Formula  Functional  Remark  Unrelaxed interfacial separation energy per unit area [J m-2]
Al2O3 with an AlPd metal gate  ML-r2SCAN  a learned potential made the glass  1.39
SiO2 with an AuNi metal gate  ML-r2SCAN  a learned potential made the glass  0.13
HfSiO4 with a Sb3Pt metal gate, with 2 interfacial O atoms per nm²  ML-r2SCAN  a learned potential made the glass  0.80
ZrO2 with a LaV metal gate, with 7 interfacial O atoms per nm²  ML-r2SCAN  a learned potential made the glass  3.59
ZrO2 with a largely disordered Al3Lu metal gate  ML-r2SCAN  a learned potential made the glass  2.86
Al2O3 with a Cd metal gate, with 7 interfacial O atoms per nm²  ML-r2SCAN  a learned potential made the glass  2.86
Y3Ba on amorphous Al2O3  ML-r2SCAN  a learned potential made the glass  3.04
largely disordered Y on amorphous Al2O3  ML-r2SCAN  a learned potential made the glass  4.57
HfO2 with a Tc3W metal gate  ML-r2SCAN  a learned potential made the glass  2.64
ZnRu on amorphous Al2O3  ML-r2SCAN  a learned potential made the glass  0.96
ZrO2 with an Al3Hf metal gate  ML-r2SCAN  a learned potential made the glass  2.17
AlHf on amorphous ZrO2  ML-r2SCAN  a learned potential made the glass  3.16
HfSiO4 with a crystalline Nb3Os metal gate  ML-r2SCAN  a learned potential made the glass  2.32
crystalline Zr3TaN4 on amorphous ZrO2  ML-r2SCAN  a learned potential made the glass  1.98
ZrO2 with a crystalline W3ZrN4 metal gate  ML-r2SCAN  a learned potential made the glass  1.60
ZrO2 with a Cd3Si metal gate, with 4.5 interfacial O atoms per nm²  ML-r2SCAN  a learned potential made the glass  2.97
ZrO2 with a crystalline Pt3Tc metal gate, with 4.5 interfacial O atoms per nm²  ML-r2SCAN  a learned potential made the glass  2.43
Ir3Zn on amorphous SiO2  ML-r2SCAN  a learned potential made the glass  0.53
ZrO2 with a VTi metal gate  ML-r2SCAN  a learned potential made the glass  4.49
HfO2 with a Cu3Be metal gate, with 2 interfacial O atoms per nm²  ML-r2SCAN  a learned potential made the glass  2.93
Al2O3 with a GaSb metal gate, with 2 interfacial O atoms per nm²  ML-r2SCAN  a learned potential made the glass  1.59
HfSiO4 with a largely disordered Zr3Tc metal gate, with 7 interfacial O atoms per nm²  ML-r2SCAN  a learned potential made the glass  2.36
HfO2 with a Lu metal gate, with 4.5 interfacial O atoms per nm²  ML-r2SCAN  a learned potential made the glass  4.54
PtTa on amorphous Al2O3 with 7 O/nm² between them  ML-r2SCAN  a learned potential made the glass  2.46